Within ML-r2SCAN meta-GGA, Rh with Sr in solid solution (900 K) is found to have a free energy of segregation to grain boundaries of -1.80 eV.
Ag with Mn in solid solution (600 K) was studied in ML-r2SCAN meta-GGA, where its free energy of segregation to grain boundaries equals -0.01 eV.
Within ML-r2SCAN meta-GGA, Te in Al at 700 K is found to have a free energy of segregation to grain boundaries of -1.08 eV.
Ni with Au in solid solution (850 K) was studied in ML-r2SCAN meta-GGA, where its free energy of segregation to grain boundaries equals -0.59 eV.
Within ML-r2SCAN meta-GGA, W with Tl in solid solution (600 K) is found to have a free energy of segregation to grain boundaries of -1.89 eV.
Within ML-r2SCAN meta-GGA, Co with Pd in solid solution (400 K) is found to have a free energy of segregation to grain boundaries of -0.32 eV.
Cl in Al at 450 K was studied in ML-r2SCAN meta-GGA, where its free energy of segregation to grain boundaries equals -1.41 eV.
Within ML-r2SCAN meta-GGA, Pt with W in solid solution (700 K) is found to have a free energy of segregation to grain boundaries of -0.03 eV.